Learned estimates of DFT results.

At the ML model of an optimally tuned hybrid with spin-orbit coupling level, Li2SiTeSe2 (space group Cmc21) shows an estimated energy band gap of 3.56 eV. At the ML-HSE06 level, titanium ruthenium oxide (TiRu3O6) (space group P6/mmm) shows an estimated energy band gap of 0.00 eV. At the ML-HSE06 level, barium nickel hafnium oxide (Ba2NiHfO6) (space group P-3m1) shows an estimated energy band gap of 3.30 eV. According to ML-HSE06, cesium platinum uranium oxide (Cs2PtU3O12) (space group R-3m) has an estimated energy band gap of 2.86 eV. At the ML-HSE06 level, MnHoAs2O7 (space group C2) (remark: 4f levels left out) shows an estimated energy band gap of 4.06 eV. According to ML-HSE06, CuMnAsS4 (space group Imma) has an estimated energy band gap of 0.00 eV. At the ML-HSE06 level, Fr2PtP2 (space group Cmcm) shows an estimated energy band gap of 1.46 eV. According to ML-GW (G0W0 from r2SCAN), Ba3Tb2O5Cl2 (space group I4/mmm) (remark: 4f levels left out) has an estimated energy band gap of 5.78 eV. At the ML-HSE06 level, cesium ruthenium oxide (Cs2Ru4O9) (space group P42/m) shows an estimated energy band gap of 1.62 eV. At the ML-G0W0 with spin-orbit coupling level, AgAsN2 (space group I-42d) shows an estimated energy band gap of 1.91 eV. At the ML-HSE06 level, mercury zinc telluride (Hg2ZnTe3) (space group Cc) shows an estimated energy band gap of 0.63 eV. According to ML-HSE06, sodium strontium uranium fluoride (NaSr2UF8) (space group I4/mmm) has an estimated energy band gap of 2.58 eV. At the ML-HSE06 level, ZnTaN2 (space group P1) shows an estimated energy band gap of 0.28 eV. According to ML-HSE06, Ca3SbRu2O9 (space group P63/mmc) has an estimated energy band gap of 0.80 eV. According to ML-DD-RSH-CAM with spin-orbit coupling, cesium thallium gallium sulfide (CsTlGa2S4) (space group C2/c) has an estimated energy band gap of 3.80 eV. At the ML-HSE06 level, cesium rubidium bromide (CsRb5Br6) (space group C2/m) shows an estimated energy band gap of 5.54 eV. At the ML-HSE06 level, Ag2BO2F (space group Cmcm) shows an estimated energy band gap of 2.68 eV. At the ML-HSE06 level, MnVCuAsW4O16 (space group P-1) shows an estimated energy band gap of 1.88 eV. At the ML-GW (G0W0 from HSE06) level, BSbO3 (space group R-3) shows an estimated energy band gap of 5.69 eV. According to an ML model of an optimally tuned hybrid with spin-orbit coupling, K2TaYSeS4 (space group Pnma) has an estimated energy band gap of 3.01 eV. At the ML-HSE06 level, Si5C2F12 (space group P-43m) shows an estimated energy band gap of 7.77 eV. According to ML-HSE06, thallium neptunium chloride (Tl2NpCl6) (space group P21/c) has an estimated energy band gap of 3.34 eV. At the ML-HSE06 level, CdZn14Al intermetallic (space group P21/m) shows an estimated energy band gap of 0.00 eV. According to ML-HSE06, LaZnO2 (space group P-1) has an estimated energy band gap of 0.74 eV. According to ML-HSE06, ZnAl2SiN4 (space group Imma) has an estimated energy band gap of 4.25 eV. At the ML-HSE06 level, magnesium mercury beryllium sulfide (Mg4HgBe4S9) (space group P3m1) shows an estimated energy band gap of 2.55 eV. According to ML-HSE06, cesium barium iodide (Cs2BaI4) (space group R-3) has an estimated energy band gap of 4.81 eV. At the ML-HSE06 level, francium thallium chromium fluoride (FrTlCrF5) (space group Cmcm) shows an estimated energy band gap of 4.73 eV. According to ML-HSE06, Rb4Ba2SnP4 (space group Cc) has an estimated energy band gap of 1.38 eV. According to ML-GW (G0W0 from r2SCAN), zinc beryllium selenide (Zn3BeSe4) (space group R3m) has an estimated energy band gap of 3.27 eV. According to ML-evGW0, rubidium beryllium aluminum selenide (RbBe2AlSe4) (space group I-4) has an estimated energy band gap of 4.61 eV. At the ML-HSE06 level, CuGa2O2(IO4) (space group C2/c) shows an estimated energy band gap of 2.33 eV.